Estimates, from a fitted model

Columns: ML-estimated bandgap [eV]; ML-estimated formation enthalpy [eV atom⁻¹]; ML-estimated melting point T_m [K]
Ti2As2O7 | 2.88 -2.4 1061
Cs2BaGeS3.25Se0.75 | 3.31 -1.5 1233
Sn2O0.1S0.9I2 | 1.66 -0.50 702
AgZn3PS6 | 2.86 -0.66 1220
Cu2Tb2S5 | 1.72 -1.5 1404
VCe2PO6 | 1.56 -3.2 1972
NaP15 | 1.60 -0.10 763
CsSnSiO3F [P-6m2] | 4.30 -2.6 1056
LaCsSe2O8 | 5.08 -1.8 1132
Tl2MgSiS4 | 2.62 -0.9 1048
CaTi(BO3)2 | 3.96 -3.1 1618
barium chlorobromide (BaBrCl) | 6.85 -2.8 1115
Bi13Cs9S24 | 1.31 -0.72 1052
Sr2SiTe2Se2 | 1.86 -1.4 1303
Cu2.05Mn0.98Sn0.99Se3.68Te0.32 | 1.18 -0.45 1008
K0.9Rb0.1F | 10.24 -2.9 1058
Nb2Cs3AsS11 | 2.01 -0.9 942
Ag2S3.84O0.16SiZn | 3.14 -0.66 1199
TiO1.98S0.02 | 3.11 -3.2 2011
NaFeTe2O8 | 2.39 -1.4 1187
Ge0.273Sn0.641In0.0043Mn0.0817Te | 0.44 -0.29 803
Nb2ZrO6F2 | 3.61 -3.2 1550
ScTaO4 | 5.13 -3.5 2316
Zn2SbN2.88Pt0.12 | 1.54 -0.08 1486